SrYMg$_{2}$Zn$_{2}$ (Cm) | ML-r2SCAN | solar absorptance α$_{s}$ (opaque) 35.8 %
Ta4NbN4 (I4/m) | ML-r2SCAN | imaginary dielectric function ε$_{2}$ (interband only) at 0.75 eV 44.3
Ni2VSn (I4/mmm) | ML-r2SCAN | imaginary dielectric function ε$_{2}$ (interband only) at 0.5 eV 43.6
Sr$_{2}$MgPt$_{2}$O$_{7}$ (P-42$_{1}$m) | ML-r2SCAN shifted to the HSE06 gap | constringence 14.7
C$_{11}$H$_{14}$N$_{2}$O$_{2}$ (C2/c) | ML-r2SCAN+rVV10 | bulk modulus −V(∂P/∂V) 12 GPa
GaIn$_{2}$As$_{3}$ (Cc), As antisite on the Ga site, at the chemical potential limit most favorable to the defect | ML-r2SCAN with HSE06 band edges (remark: further charges may be stable) | E$_{f}$(q = 0, E$_{F}$ = E$_{VBM}$) 1.54 eV
Sr$_{2}$IrP (R3m) | ML-r2SCAN+rVV10 | imaginary dielectric function ε$_{2}$ (interband only) at 1.25 eV 11.6
Pd$_{8}$In$_{2}$Se (P4/mmm) | ML-r2SCAN | imaginary dielectric function ε$_{2}$ (interband only) at 3 eV 9.9